These calculated values have been blurred a little, so none is exact

[approximate HSE] bixbyite yttrium oxide, Y-vacancy-assisted migration of Y-site Zr, 2- charge state: energy barrier for three-dimensional migration = 3.49 eV
[approximate r²SCAN] monoclinic zirconia, Zr-vacancy-assisted migration of Zr-site Sn, 4- charge state: [0 0 1] migration barrier = 2.08 eV
[approximate HSE] orthorhombic yttrium fluoride, diffusion of interstitial K, 1+ charge state: [0 1 0] migration barrier = 0.68 eV
[approximate r²SCAN] zincblende gallium antimonide, diffusion of interstitial Sn, 2+ charge state: energy barrier for three-dimensional migration = 1.33 eV